Surrogate-model predictions

With surrogate hybrid DFT (HSE06), we obtain for a pair made of a Ti atom occupying a B lattice site and a Nb atom occupying a B lattice site in c-BAs (remark: shallow levels aren't counted) a (+/2+) level relative to the valence band maximum of 0.53 eV.
With ML-predicted hybrid DFT (HSE06), we obtain for a pair made of a vanadium interstitial defect and a Bi atom occupying a Si lattice site in 3C-SiC (F-43m) (remark: shallow levels aren't counted) a (0/+) level relative to the valence band maximum of 2.01 eV.
Calculations on Mn on Hf's site next to interstitial Hf in HfO2 (Pca21) with estimated hybrid DFT (HSE06) (remark: shallow levels aren't counted) yield a (3+/4+) level relative to the valence band maximum of 0.97 eV.
Calculations on interstitial Fe next to interstitial N in MgO (Fm-3m) with ML-predicted hybrid DFT (HSE06) (remark: shallow levels aren't counted) yield a (4+/5+) level relative to the valence band maximum of 0.21 eV.
With ML-hybrid DFT (HSE06), we obtain for F on O's site next to P on La's site in rhombohedral LaAlO3 (R-3c) (remark: shallow levels aren't counted) a (3-/2-) level relative to the valence band maximum of 5.23 eV.
Calculations on a pair made of a Sr atom occupying a Ga lattice site and a Ca atom occupying a Ga lattice site in GaN with surrogate hybrid DFT (HSE06) (remark: shallow levels aren't counted) yield a (-/0) level relative to the valence band maximum of 0.71 eV.
Calculations on a pair made of an As atom occupying a Te lattice site and an Ag atom occupying a Cd lattice site in CdTe with surrogate hybrid DFT (HSE06) (remark: shallow levels aren't counted) yield a (-/0) level relative to the valence band maximum of 0.62 eV.
With surrogate hybrid DFT (HSE06), we obtain for a pair made of a Re atom occupying a Si lattice site and a Fe atom occupying a Si lattice site in alpha-quartz SiO2 (remark: shallow levels aren't counted) a (0/+) level relative to the valence band maximum of 2.46 eV.